Estimated by a model fitted to DFT

compound  space group  case  functional  migration barrier [eV]
zinc-blende AlAs  -  phosphorus interstitial migration, 1- charge state  ML-r2SCAN  0.93
corundum Al2O3  -  manganese interstitial migration, 4+ charge state  surrogate r2SCAN  3.67
GaP  F-43m  Pd migration by the interstitial mechanism, zinc-blende, charge +2  ML-predicted r2SCAN  0.83
YF3  Pnma  Au migration by the interstitial mechanism, orthorhombic, charge +1  surrogate HSE06  1.28
cuprite Cu2O  -  nitrogen interstitial migration, 1+ charge state  ML-HSE06  1.37
wurtzite AlN  -  arsenic interstitial migration, 1+ charge state  ML-predicted r2SCAN  1.33
BAs  F-43m  Ti migration by the interstitial mechanism, zinc-blende, charge +3  estimated r2SCAN  2.6
zinc-blende CdTe  -  molybdenum interstitial migration, 2+ charge state  ML-estimated HSE06  0.92
rutile TiO2  -  migration of the Cl_{O}–V_{O} pair, 1+ charge state  ML-estimated HSE06  2.34
zinc-blende InP  -  migration of the Cu_{In}–V_{In} pair, 5- charge state  ML-estimated r2SCAN  1.9
Y3Al5O12  Ia-3d  C migration by the interstitial mechanism, garnet, charge +4  estimated r2SCAN  1.44
β-Ga2O3  -  migration of the Li_{Ga}–V_{Ga} pair, 5- charge state  surrogate HSE06  1.6
ZrN  Fm-3m  Mg migration by the vacancy mechanism, rock-salt, on Zr's site, paired with a vacancy of Zr  surrogate r2SCAN  3.53
monoclinic ZrO2  -  boron interstitial migration, 1- charge state  estimated r2SCAN  1.82
wurtzite ZnO  -  nickel interstitial migration, 3+ charge state  surrogate HSE06  0.93
fluorite-type CoSi2  -  migration of the Fe_{Co}–V_{Co} pair  ML-r2SCAN  2.62